Surrogate-model predictions

Q: What does estimated r2SCAN+rVV10 give for beryllium(0001) bonded to orthorhombic perovskite-type strontium stannate (001) (remark: this method failed a lab check: a work of adhesion's change between two substrates)?
A: The work of interfacial separation per unit area is 2.29 J m-2.

Q: What does estimated r2SCAN+rVV10 give for CaMg2Bi2(0001) [P-3m1] grown on thallium iodide (010) [Cmcm]?
A: The interface separation energy is 0.41 J m-2.

Q: What does estimated r2SCAN+rVV10 give for zirconium(10-11) [P6_3/mmc] grown on yttrium disilicide (001) [I4_1/amd]?
A: The interface separation energy is 3.63 J m-2.

Task: estimate the estimated r2SCAN+rVV10 result for triiron aluminide (100) [Fm-3m] grown on indium monoselenide (0001) [P-6m2] (remark: this method failed a lab check: work of separation).
Answer: interface separation energy 1.7 J m-2

Q: What does estimated r2SCAN+rVV10 give for Ti2GaN(0001) [P6_3/mmc] grown on scandium monogermanide (111) [Cmcm]?
A: The interface separation energy is 3.34 J m-2.

Q: What does estimated r2SCAN+rVV10 give for Ga(010) on Si-ended Mo3Si(110) (A15 structure) (remark: this method has passed no lab check, and failed one on pairs that react)?
A: The work of interfacial separation per unit area is 2.02 J m-2.

Task: estimate the estimated r2SCAN+rVV10 result for Pt2Ge3(100) [Pnma] grown on calcium chromate (110) [I4_1/amd] (remark: this method failed a lab check: work of separation).
Answer: interface separation energy 0.91 J m-2

Q: What does estimated r2SCAN+rVV10 give for platinum silicide (101) [Pnma] grown on lithium(110) [Im-3m]?
A: The interface separation energy is 2.65 J m-2.

Task: estimate the estimated r2SCAN+rVV10 result for molybdenum dioxide (101) [P4_2/mnm] grown on iridium trifluoride (0001) [R-3c] (remark: this method failed a lab check: work of separation).
Answer: interface separation energy 1.83 J m-2

Task: estimate the estimated r2SCAN+rVV10 result for osmium(0001) [P6_3/mmc] grown on Ca3PN(100) [Pm-3m] (remark: this method failed a lab check: work of separation).
Answer: interface separation energy 1.9 J m-2

Task: estimate the estimated r2SCAN+rVV10 result for hafnium dihydride (112) [I4/mmm] grown on MgAg(100) [Pm-3m].
Answer: interface separation energy 1.97 J m-2

Task: estimate the estimated r2SCAN+rVV10 result for P63/mmc Tl(10-11) on F-43m CdTe(100) (remark: this method failed a lab check: work of separation).
Answer: interface separation energy 0.5 J m-2

Task: estimate the estimated r2SCAN+rVV10 result for nickel disilicide (111) [Fm-3m] grown on SrGa4(101) [I4/mmm].
Answer: interface separation energy 1.6 J m-2

Task: estimate the estimated r2SCAN+rVV10 result for K2MgH4(001) [I4/mmm] grown on ruthenium disulfide (100) [Pa-3].
Answer: interface separation energy 0.51 J m-2

Task: estimate the estimated r2SCAN+rVV10 result for tin(100) [I4_1/amd] grown on YCuO2(11-22) [P6_3/mmc] (remark: this method failed a lab check: work of separation).
Answer: interface separation energy 0.84 J m-2

Task: estimate the estimated r2SCAN+rVV10 result for barium(110) bonded to Si-terminated A15-type trivanadium silicide (111) (remark: this method has passed no lab check, and failed one on pairs that react).
Answer: work of interfacial separation per unit area 1.85 J m-2